Learned estimates of DFT results for known or invented materials:

We ran ML-r2SCAN with hybrid band edges on an InGaAs2 channel with an amorphous Al0.6Si0.4O1.7 dielectric (remark: a learned potential made the glass; this method failed a lab check) and found that its electron barrier is 3.9 eV.
We ran ML-r2SCAN with hybrid band edges on a 4H-SiC channel with an amorphous Ti0.9Sn0.1O1.55 dielectric (remark: a learned potential made the glass; this method failed a lab check) and found that its electron barrier is -0.5 eV.
We ran ML-r2SCAN with hybrid band edges on a MoS2 monolayer channel with an amorphous Ge0.9La0.1O1.42N0.35 dielectric (remark: a learned potential made the glass; this method failed a lab check) and found that its electron barrier is 0.8 eV.
When amorphous Al0.8Sc0.2O1.29N0.14 on 4H-SiC is calculated with ML-r2SCAN with hybrid band edges (remark: a learned potential made the glass; this method failed a lab check), the electron barrier is 1.0 eV.
We ran ML-r2SCAN with hybrid band edges on a GaSb channel with an amorphous Ba0.8Al0.2O1.1 dielectric (remark: a learned potential made the glass; this method failed a lab check) and found that its electron barrier is 1.7 eV.
We ran ML-r2SCAN with hybrid band edges on amorphous Si0.6Be0.4O1.6 on 4H-SiC (remark: a learned potential made the glass; this method failed a lab check) and found that its electron barrier is 2.7 eV.
We ran ML-r2SCAN with hybrid band edges on a WSe2 monolayer channel with an amorphous Sr0.8Lu0.2O1.1 dielectric (remark: a learned potential made the glass; this method failed a lab check) and found that its electron barrier is 2.6 eV.
We ran ML-r2SCAN with hybrid band edges on a WS2 monolayer channel with an amorphous Pr0.7Hf0.3O1.65 dielectric (remark: a learned potential made the glass; this method failed a lab check; 4f levels left out) and found that its electron barrier is 3.2 eV.
We ran ML-r2SCAN with hybrid band edges on amorphous La0.6P0.4O1.16N0.5 on GaN (remark: a learned potential made the glass; this method failed a lab check) and found that its electron barrier is 2.2 eV.
We ran ML-r2SCAN with hybrid band edges on a WS2 monolayer channel with an amorphous B0.7Al0.3O1.5 dielectric (remark: a learned potential made the glass; this method failed a lab check) and found that its electron barrier is 2.8 eV.
When amorphous Ti0.8Sc0.2O1.9 on GaN is calculated with ML-r2SCAN with hybrid band edges (remark: a learned potential made the glass; this method failed a lab check), the electron barrier is 0.7 eV.
We ran ML-r2SCAN with hybrid band edges on a Ge channel with an amorphous Zr0.9Al0.1O1.19N0.51 dielectric (remark: a learned potential made the glass; this method failed a lab check) and found that its electron barrier is 1.5 eV.